Estimated by a model fitted to DFT

rhombohedral Y2C (0001) on top of D03 LaMg3 (110) by surrogate r2SCAN+rVV10 -> work of interfacial separation 1.73 J m⁻²
orthorhombic IrSi (101) on top of tetragonal CoPt (001) by surrogate r2SCAN+rVV10 -> work of interfacial separation 4.11 J m⁻²
Na (110)/LiAlO2 (100) (γ-LiAlO2 structure) by surrogate r2SCAN+rVV10 (remark: this method failed a lab check: a work of adhesion's change between two substrates) -> work of separation (WoS) 0.31 J m⁻²
B2 SmRh (111) on top of face-centered cubic Al (111) by surrogate r2SCAN+rVV10 -> work of interfacial separation 3.45 J m⁻²
Immm V3B4(001) on R-3m Sb(0001) by surrogate r2SCAN+rVV10 -> work of interfacial separation 2.01 J m⁻²
tetragonal PaAs2 (001) on top of tetragonal PbClF (001) by surrogate r2SCAN+rVV10 (remark: this method failed a lab check: work of separation) -> work of interfacial separation 0.97 J m⁻²
I-4 ZnIn2Te4(100) on F-43m NbFeSb(110) by surrogate r2SCAN+rVV10 -> work of interfacial separation 1.64 J m⁻²
tetragonal MnPd (110) on top of fcc Cu (111) by surrogate r2SCAN+rVV10 -> work of interfacial separation 3 J m⁻²
MgCu2-type YPt2 (100) on top of hexagonal PtSn (10-10) by surrogate r2SCAN+rVV10 -> work of interfacial separation 2.77 J m⁻²
orthorhombic FeAl6 (111) on top of trigonal TiTe2 (0001) by surrogate r2SCAN+rVV10 -> work of interfacial separation 0.74 J m⁻²
rhombohedral Ni3C (11-23) on top of hexagonal Ru (0001) by surrogate r2SCAN+rVV10 -> work of interfacial separation 4.68 J m⁻²
tetragonal TiAlN2 (001) [rock salt (100)] on top of cubic GaN (110) by surrogate r2SCAN+rVV10 (remark: this method failed a lab check: work of separation) -> work of interfacial separation 2.26 J m⁻²
Al3Sc(111) on ZrSiO4(101) (zircon structure) by surrogate r2SCAN+rVV10 (remark: this method failed a lab check: a work of adhesion's change between two substrates) -> work of separation (WoS) 1.29 J m⁻²
orthorhombic YSi (010) on top of hexagonal NbAu2 (11-20) by surrogate r2SCAN+rVV10 -> work of interfacial separation 2.62 J m⁻²
Pm-3m CsPbF3(100) on I-42m Zr3GeO8(001) by surrogate r2SCAN+rVV10 -> work of interfacial separation 1 J m⁻²
P63/mmc Ti(0001) on Fd-3m MgRh2O4(111) by surrogate r2SCAN+rVV10 (remark: this method failed a lab check: work of separation) -> work of interfacial separation 4.84 J m⁻²